Estimates for ideal, clean interfaces

Pnma Pt3Ge2(100) on P41212 TeO2(100) / surrogate r2SCAN+rVV10 (remark: this method failed a lab check: work of separation) / work of interfacial separation: 0.7 J/m^2
P63/mmc Zr(10-11) on Fm-3m Ir(110) / surrogate r2SCAN+rVV10 / work of interfacial separation: 6.3 J/m^2
Fm-3m GdSb (100)/Pnnm PtGe2 (101) / surrogate r2SCAN+rVV10 / work of interfacial separation: 1.8 J/m^2
P63/mmc NiSb(10-11) on P63/mmc Ho(10-10) / surrogate r2SCAN+rVV10 / work of interfacial separation: 3.3 J/m^2
Sc (0001) deposited on NbO (110) / surrogate r2SCAN+rVV10 (remark: this method has passed no lab check, and failed one on pairs that react) / work of separation (WoS): 3.8 J/m^2
Pm-3m ScAl3 (110)/Pnma LaScO3 (100) / surrogate r2SCAN+rVV10 (remark: this method failed a lab check: work of separation) / work of interfacial separation: 2 J/m^2
CuPd(110) on TiSi(110) (FeB structure) / surrogate r2SCAN+rVV10 (remark: this method has passed no lab check, and failed one on pairs that react) / work of separation (WoS): 3.4 J/m^2
Im-3m Nb (110)/P4mm BaTiO3 (100) / surrogate r2SCAN+rVV10 (remark: this method failed a lab check: work of separation) / work of interfacial separation: 2.8 J/m^2
P63/mcm Y5Ge3(10-10) on F-43m CdSe(110) / surrogate r2SCAN+rVV10 (remark: this method failed a lab check: work of separation) / work of interfacial separation: 1.9 J/m^2
6H SiC(0001)A on Fm-3m SrSe(100) / surrogate r2SCAN+rVV10 / work of interfacial separation: 0.9 J/m^2
Pt (111) deposited on C-terminated W2C (110) / surrogate r2SCAN+rVV10 (remark: this method has passed no lab check, and failed one on pairs that react) / work of separation (WoS): 3.8 J/m^2
P-6m2 WN (10-10)/Ia-3 Mg3P2 (110) / surrogate r2SCAN+rVV10 (remark: this method failed a lab check: work of separation) / work of interfacial separation: 1.1 J/m^2
V (110) deposited on Sr-terminated SrMoO3 (001) / surrogate r2SCAN+rVV10 (remark: this method has passed no lab check, and failed one on pairs that react) / work of separation (WoS): 1.8 J/m^2
Pm-3m MgAu (110)/F-43m GaSb (110) / surrogate r2SCAN+rVV10 (remark: this method failed a lab check: work of separation) / work of interfacial separation: 1 J/m^2
R-3c IrF3 (0001)/Pmc2_1 ScAlN2 (010) [wurtzite (10-10)] / surrogate r2SCAN+rVV10 / work of interfacial separation: 3.1 J/m^2
P63/mmc AuSn(0001) on P42/mnm RuO2(100) / surrogate r2SCAN+rVV10 / work of interfacial separation: 1.4 J/m^2
Fd-3m LaPt2 (111)/Fm-3m Cs2GeF6 (111) / surrogate r2SCAN+rVV10 (remark: this method failed a lab check: work of separation) / work of interfacial separation: 0.7 J/m^2
P6_3/mmc Ti2GaC (0001)/P2_1/c La2Si2O7 (011) / surrogate r2SCAN+rVV10 (remark: this method failed a lab check: work of separation) / work of interfacial separation: 1.8 J/m^2
Pmmn Cu3Al (001)/I4/mmm WSi2 (001) / surrogate r2SCAN+rVV10 / work of interfacial separation: 3 J/m^2
CoAl (110) deposited on HfGeO4 (112) / surrogate r2SCAN+rVV10 (remark: this method failed a lab check: a work of adhesion's change between two substrates) / work of separation (WoS): 2.2 J/m^2
Cmcm FeAl6 (001)/P4/nmm HfSiS (001) / surrogate r2SCAN+rVV10 / work of interfacial separation: 0.7 J/m^2
I4/mcm Ta5Si3(211) on Fm-3m RbBr(100) / surrogate r2SCAN+rVV10 (remark: this method failed a lab check: work of separation) / work of interfacial separation: 0.5 J/m^2
P4/nmm InBi(001) on P63/mmc V2AlC(0001) / surrogate r2SCAN+rVV10 / work of interfacial separation: 1.9 J/m^2
Fm-3m TaN (100)/I4_1md TaP (103) / surrogate r2SCAN+rVV10 / work of interfacial separation: 2.4 J/m^2
P-6m2 WC (10-10)/R-3 CrGeTe3 (0001) / surrogate r2SCAN+rVV10 (remark: this method failed a lab check: work of separation) / work of interfacial separation: 0.5 J/m^2
R-3m Sb (01-15)/P4/mmm TaRu (101) / surrogate r2SCAN+rVV10 / work of interfacial separation: 2.3 J/m^2
Pna2_1 ZnCl2 (010)/P-3m1 Mg3Sb2 (10-11) / surrogate r2SCAN+rVV10 / work of interfacial separation: 0.7 J/m^2
Fm-3m Ag (110)/Pm-3m ZrRu (110) / surrogate r2SCAN+rVV10 / work of interfacial separation: 2.8 J/m^2
Pnma MoGe2 (001)/Fm-3m ZrO2 (111) / surrogate r2SCAN+rVV10 (remark: this method failed a lab check: work of separation) / work of interfacial separation: 1.7 J/m^2
P6_3/mmc Hf (0001)/Pm-3m RuAl (110) / surrogate r2SCAN+rVV10 / work of interfacial separation: 4.8 J/m^2
Pm-3n V3Sb (111)/I4/mmm In (101) / surrogate r2SCAN+rVV10 / work of interfacial separation: 2.6 J/m^2
P6_3/mmc Lu (10-10)/I4_1/amd Sn (101) / surrogate r2SCAN+rVV10 / work of interfacial separation: 2.7 J/m^2